Approximate values from a learned model (not simulated directly)

| Compound | Symmetry | Functional | High-frequency dielectric constant ε_∞ (r2SCAN) |
|---|---|---|---|
| Mg2ZnTe3 | Cc | ML-r2SCAN meta-GGA | 5.77 |